Q: What does ML-DD-RSH-CAM give for F on O's site in BaCO3 in Pnma (remark: further charges may be stable)?
A: The transition level ε(+1/0) measured from the VBM is 5.3 eV.

Task: estimate the ML-r²SCAN with HSE06 band edges result for antisite Te on the S sublattice (TeS) in trigonal S1 Te2 Y2 in P$\bar{3}$m1, no. 164 (remark: further charges may be stable).
Answer: transition level ε(+1/0) measured from the VBM 0.0 eV

Task: estimate the ML-r²SCAN+rVV10 with HSE06 band edges result for a native Mn interstitial (Mn$_{\mathrm{i}}$) in tetragonal Mg1 Mn1 Se2 in P4/mmm, no. 123 (remark: further charges may be stable).
Answer: transition level ε(+1/0) measured from the VBM 2.0 eV

Q: What does ML-DFT-HSE06 give for O on the P site (OP) in orthorhombic Ga1 P1 in Cmc2$_{1}$, no. 36 (remark: further charges may be stable)?
A: The transition level ε(+1/0) measured from the VBM is 1.2 eV.

Q: What does ML-r²SCAN+rVV10 with HSE06 band edges give for a native Mg interstitial (Mg$_{\mathrm{i}}$) in rhombohedral K4 Mg1 P2 in R$\bar{3}$m, no. 166 (remark: further charges may be stable)?
A: The transition level ε(+1/0) measured from the VBM is 1.5 eV.

Task: estimate the ML-DFT-HSE06 result for Ca on the Cu site (CaCu) in hexagonal Cu1 Dy3 Ge1 Se7 in P6$_{3}$, no. 173 (remark: further charges may be stable; 4f levels left out).
Answer: transition level ε(+1/0) measured from the VBM 2.0 eV

Task: estimate the ML-DFT-r2SCAN result for Mn on the Ga site (MnGa) in hexagonal Ga1 N1 in P6$_{3}$mc, no. 186 (remark: further charges may be stable).
Answer: transition level ε(+1/0) measured from the VBM 1.2 eV

Q: What does ML-DFT-HSE06 give for a P vacancy (VP) in trigonal Mn2 P2 Sr1 in P$\bar{3}$m1, no. 164 (remark: further charges may be stable)?
A: The transition level ε(+1/0) measured from the VBM is 1.2 eV.

Task: estimate the ML-r²SCAN with HSE06 band edges result for Mg on Nd's site in NdMoO4Br in P-1 (remark: further charges may be stable; 4f levels left out).
Answer: transition level ε(+1/0) measured from the VBM 0.6 eV

Task: estimate the ML-DFT-HSE06 result for Al on Gd's site in KGd3O2NI3 in C2/m (remark: further charges may be stable).
Answer: transition level ε(+1/0) measured from the VBM 0.6 eV

Q: What does ML-r²SCAN with HSE06 band edges give for N on Sn's site in Ca2Sn in Pnma (remark: further charges may be stable)?
A: The transition level ε(+1/0) measured from the VBM is 0.2 eV.

Task: estimate the ML-DFT-HSE06 result for an O vacancy (VO) in tetragonal Cs1 O4 Tc1 in I4$_{1}$/a, no. 88 (remark: further charges may be stable).
Answer: transition level ε(+1/0) measured from the VBM 3.0 eV

Q: What does ML-DFT-HSE06 give for a Te vacancy (VTe) in cubic Pt1 Te7 Zn8 in F$\bar{4}$3m, no. 216 (remark: further charges may be stable)?
A: The transition level ε(+1/0) measured from the VBM is 0.7 eV.

Task: estimate the ML-DFT-HSE06 result for an O vacancy (VO) in antiperovskite Sr$_{3}$GeO in Pnma, no. 62 (remark: further charges may be stable).
Answer: transition level ε(+1/0) measured from the VBM 0.4 eV

Task: estimate the ML-r²SCAN+rVV10 with HSE06 band edges result for a B vacancy (VB) in orthorhombic B2 Se4 Sr1 in Cccm, no. 66 (remark: further charges may be stable).
Answer: transition level ε(+1/0) measured from the VBM 0.8 eV

Q: What does ML-r²SCAN with HSE06 band edges give for Cl on the O site (ClO) in double perovskite Sr$_{2}$YTaO$_{6}$ (remark: further charges may be stable)?
A: The transition level ε(+1/0) measured from the VBM is 5.0 eV.